Estimated by a model fitted to DFT

With ML-r2SCAN+rVV10, we obtain for CaAg (001) on KTaO3 (110) (remark: this method failed a lab check: work of separation) a W_sep of 1.57 J/m^2.
Calculations on TiSi2 (010) [Fddd] on YPd3 (100) with ML-r2SCAN+rVV10 yield a W_sep of 3.59 J/m^2.
Calculations on Th2N2Te (103) on CsBr (110) with ML-r2SCAN+rVV10 yield a W_sep of 0.34 J/m^2.
With ML-r2SCAN+rVV10, we obtain for Ag2BaSnSe4 (010) on rhombohedral InSe (0001) a W_sep of 0.22 J/m^2.
With ML-r2SCAN+rVV10, we obtain for a film of CoAl (110) on SrO-terminated cubic perovskite-type SrTiO3 (001) (remark: this method failed a lab check: a work of adhesion's change between two substrates) a W_sep of 0.84 J/m^2.
With ML-r2SCAN+rVV10, we obtain for Ir (111) on Y2C (0001) a W_sep of 4.42 J/m^2.
Calculations on Ti3Al (10-10) on ZrSi (001) with ML-r2SCAN+rVV10 yield a W_sep of 3.25 J/m^2.
With ML-r2SCAN+rVV10, we obtain for Ti3O (0001) on CoSi2 (111) a W_sep of 4.42 J/m^2.
Calculations on NbAs (001) on Zr3AlN (021) with ML-r2SCAN+rVV10 yield a W_sep of 4.18 J/m^2.
Calculations on LaNi2 (111) on CsO (010) with ML-r2SCAN+rVV10 (remark: this method failed a lab check: work of separation) yield a W_sep of 0.88 J/m^2.
With ML-r2SCAN+rVV10, we obtain for YCo5 (10-10) on MoB (001) a W_sep of 4.52 J/m^2.
With ML-r2SCAN+rVV10, we obtain for P42/mnm MoO2(101) on I4/mmm Gd2BiO2(101) a W_sep of 1.95 J/m^2.
Calculations on YMg (100) on MoC (11-20) with ML-r2SCAN+rVV10 yield a W_sep of 3.27 J/m^2.
With ML-r2SCAN+rVV10, we obtain for ScB12 (100) on Nb2GaC (0001) a W_sep of 4.83 J/m^2.
With ML-r2SCAN+rVV10, we obtain for Im-3m Na(110) on Fm-3m Ag(100) a W_sep of 1.17 J/m^2.
With ML-r2SCAN+rVV10, we obtain for BeTe (110) on YCuO2 (11-20) a W_sep of 1 J/m^2.